compound & space group & method & Poisson's ratio (μ) \\
\hline
CoPt$_{2}$RhTi$_{2}$Zn$_{2}$ & P$\bar{4}$m2 & ML-r²SCAN & 0.356 \\